Machine-learning estimates, not calculations

LiPb(112̄0) [R3̄m]/Zr₃AlN(021) [Cmcm]
functional: estimated r2SCAN+rVV10
interfacial work of separation: 1.89 J/m^2